Properties predicted by machine learning for known or invented materials (not simulated directly)

[ML-r2SCAN meta-GGA] CdAlF5 in C2/c: r2SCAN high-frequency relative permittivity = 2.13
[ML-r2SCAN+rVV10 and HSE06] trigonal tantalum bromide (Ta3Br8) in No. 164: optical permittivity ε_opt = 6.18